Output of a DFT surrogate for known or invented materials:

Compound	Space group	Functional	Remark	Result
Pd(111) deposited on B-terminated ReB₂(0001)	-	ML-r2SCAN+rVV10	this method failed a lab check	ideal work of separation 3.3 J m⁻²
triclinic MgTiO₃ (magnesium titanate)	P1̄, no. 2	ML-r2SCAN+U	-	electron effective mass m* 8 m₀
orthorhombic Cu₄Ga₅In₅La₂	Immm, no. 71	ML-DFT (r2SCAN)	-	Drude plasma energy ħΩ_p 4.2 eV
IrSn2 on Si(110)	-	ML-DFT (r2SCAN)	-	energy per unit interface area 0.6 J m⁻²
orthorhombic CrSr₂SbO₆	Fddd, no. 70	ML-r2SCAN+U	-	estimated E_g 2.1 eV
Ca(110) on AlInP₂(100) [zincblende (110)]	-	ML-r2SCAN+rVV10 with HSE06 band edges	this method failed a lab check	n-SBH 0.8 eV
Al(001) deposited on rutile-structured SiO₂(100)	-	ML-r2SCAN+rVV10	this method failed a lab check	ideal work of separation 0.2 J m⁻²
a-Ba₃₂Mg₁₈O₅₀	-	ML-r2SCAN+rVV10	a learned potential made the glass	formation energy relative to the pure elements -2.8 eV/atom